Machine-learning estimates, not calculations

Crystal; Theory; Remark; Result
Ba2ZrO4(001) (I4/mmm) with a Co(10-10) (P63/mmc) overlayer; surrogate r2SCAN+rVV10; this method failed a lab check: work of separation; work of separation (WoS) 1.38 J/m²
ErMg(100) (Pm-3m) with an In(101) (I4/mmm) overlayer; surrogate r2SCAN+rVV10; -; work of separation (WoS) 2.29 J/m²
Re(0001) on Mo-ended MoB2(0001) (rhombohedral MoB2 structure); surrogate r2SCAN+rVV10; this method has passed no lab check, and failed one on pairs that react; interfacial cleavage energy 5.22 J/m²
GaSb(111)A (F-43m) with a CdSe(0001)A (P63mc) overlayer; surrogate r2SCAN+rVV10; -; work of separation (WoS) 0.9 J/m²
LaSb(100) (Fm-3m) with a Ta2Se(001) (P4/nmm) overlayer; surrogate r2SCAN+rVV10; -; work of separation (WoS) 0.59 J/m²
ZnSnP2(100) (I-42d) with a TiAl3(001) (I4/mmm) overlayer; surrogate r2SCAN+rVV10; this method failed a lab check: work of separation; work of separation (WoS) 2.14 J/m²
MnPd(110) (P4/mmm) with a La2BiO2(101) (I4/mmm) overlayer; surrogate r2SCAN+rVV10; -; work of separation (WoS) 1.8 J/m²
P4/nmm BaZrN2(001) on P21/c Ag2SiS3(001); surrogate r2SCAN+rVV10; -; work of separation (WoS) 0.75 J/m²
V3B4(001) (Immm) with a HfTe3(001) (P21/m) overlayer; surrogate r2SCAN+rVV10; -; work of separation (WoS) 2.19 J/m²
GaSb(100) (F-43m) with an Ag3Sn(001) (Pmmn) overlayer; surrogate r2SCAN+rVV10; this method failed a lab check: work of separation; work of separation (WoS) 0.94 J/m²
Pd3S(001) (Cmcm) with a Pd(111) (Fm-3m) overlayer; surrogate r2SCAN+rVV10; -; work of separation (WoS) 2.61 J/m²
Ga(001) (Cmce) with a NbN(100) (Fm-3m) overlayer; surrogate r2SCAN+rVV10; -; work of separation (WoS) 1.47 J/m²
Ce(001) on an orthorhombic perovskite-type LaScO3(100) substrate; surrogate r2SCAN+rVV10; this method failed a lab check: a work of adhesion's change between two substrates; interfacial cleavage energy 1.7 J/m²
Ti3SiC2(0001) (P63/mmc) with a MoP2(010) (Cmc21) overlayer; surrogate r2SCAN+rVV10; -; work of separation (WoS) 3.75 J/m²
ScPt3(111) (Pm-3m) with a PaIr3(110) (Pm-3m) overlayer; surrogate r2SCAN+rVV10; -; work of separation (WoS) 4.3 J/m²
YGe(010) (Cmcm) with a TaB(111) (Cmcm) overlayer; surrogate r2SCAN+rVV10; -; work of separation (WoS) 2.98 J/m²
SrY2O4(001) (Pnma) with an Al(110) (Fm-3m) overlayer; surrogate r2SCAN+rVV10; this method failed a lab check: work of separation; work of separation (WoS) 1.4 J/m²
InAs(100) (F-43m) with a PtSb(10-11) (P63/mmc) overlayer; surrogate r2SCAN+rVV10; this method failed a lab check: work of separation; work of separation (WoS) 1.4 J/m²
BaCu2O2(001) (I41/amd) with a La3TaO7(001) (Cmcm) overlayer; surrogate r2SCAN+rVV10; -; work of separation (WoS) 1.26 J/m²
YPt2(110) (Fd-3m) with a ZrIr3(100) (Pm-3m) overlayer; surrogate r2SCAN+rVV10; -; work of separation (WoS) 3.85 J/m²
Sb(01-15) (R-3m) with a TaN(100) (Fm-3m) overlayer; surrogate r2SCAN+rVV10; -; work of separation (WoS) 1.17 J/m²
P63/mmc BaNiO3(10-10) on P63mc AlN(0001)A; surrogate r2SCAN+rVV10; -; work of separation (WoS) 1.43 J/m²
ZnGeN2(100) (Pna21) with a NdHg(111) (Pm-3m) overlayer; surrogate r2SCAN+rVV10; this method failed a lab check: work of separation; work of separation (WoS) 2.34 J/m²
CuAu3(100) (Pm-3m) with a PdAs2(100) (Pa-3) overlayer; surrogate r2SCAN+rVV10; -; work of separation (WoS) 2.08 J/m²